Surrogate-model predictions

According to surrogate HSE06, a Ta_Si-As_O pair in zircon-type hafnium orthosilicate (remark: shallow levels aren't counted) has a transition level ε(+1/0) measured from the VBM of 2.58 eV.
At the ML-predicted HSE06 level, a Sn_Ga-Na_Ga pair in gallium(III) nitride (remark: shallow levels aren't counted) shows a transition level ε(+1/0) measured from the VBM of 0.26 eV.
At the estimated HSE06 level, an Oᵢ-N_S pair in molybdenite (molybdenum disulphide) (space group P6₃/mmc, hexagonal) (remark: shallow levels aren't counted) shows a transition level ε(0/-1) measured from the VBM of 0.35 eV.
According to ML-HSE06, a Be_Hf-Al_Zr pair in HZO (space group Pc, monoclinic) (long-range-ordered alloy) (remark: shallow levels aren't counted) has a transition level ε(+1/0) measured from the VBM of 0.85 eV.
At the ML-predicted HSE06 level, a F_O-Ba_Si pair in zirconium orthosilicate (space group I4₁/amd, tetragonal) (remark: shallow levels aren't counted) shows a transition level ε(+1/0) measured from the VBM of 1.89 eV.
According to surrogate HSE06, an Oᵢ-Zn_Si pair in α-quartz silicon dioxide (remark: shallow levels aren't counted) has a transition level ε(0/-1) measured from the VBM of 2.07 eV.
According to estimated HSE06, a V_Ga-Li_Ga pair in β-gallium(III) oxide (remark: shallow levels aren't counted) has a transition level ε(-4/-5) measured from the VBM of 3.01 eV.
According to ML-estimated HSE06, a Sn_Al-Ca_Al pair in alpha-aluminum oxide (space group R3̄c, rhombohedral) (remark: shallow levels aren't counted) has a transition level ε(+2/+1) measured from the VBM of 0.32 eV.
At the ML-HSE06 level, a Fᵢ-Cuᵢ pair in zinc-blende GeSi (long-range-ordered alloy) (remark: shallow levels aren't counted) shows a transition level ε(+2/0) measured from the VBM of 0.04 eV.
At the ML-HSE06 level, a P_Ga-As_Ga pair in gallium(III) arsenide (remark: shallow levels aren't counted) shows a transition level ε(+2/+1) measured from the VBM of 0.82 eV.
At the ML-predicted HSE06 level, a Pt_C-Be_Si pair in 4H-silicon carbide (remark: shallow levels aren't counted) shows a transition level ε(0/-1) measured from the VBM of 1.87 eV.
According to ML-estimated HSE06, a Na_Y-Li_Y pair in cubic yttria (remark: shallow levels aren't counted) has a transition level ε(0/-1) measured from the VBM of 1.15 eV.
According to ML-predicted HSE06, a C_S-As_S pair in zinc-blende ZnS (remark: shallow levels aren't counted) has a transition level ε(0/-1) measured from the VBM of 1.16 eV.
According to ML-estimated HSE06, a Mg_Hf-Cu_Hf pair in monoclinic hafnia (space group P2₁/c, monoclinic) (remark: shallow levels aren't counted) has a transition level ε(-3/-4) measured from the VBM of 2.56 eV.
At the ML-predicted HSE06 level, a Se_C-Cl_C pair in carbon (space group Fd3̄m, cubic) (remark: shallow levels aren't counted) shows a transition level ε(0/-1) measured from the VBM of 3.84 eV.
According to ML-predicted HSE06, Si on In's site next to interstitial In in bixbyite In2O3 (space group Ia-3) (remark: shallow levels aren't counted) has a transition level ε(+4/+2) measured from the VBM of 1.86 eV.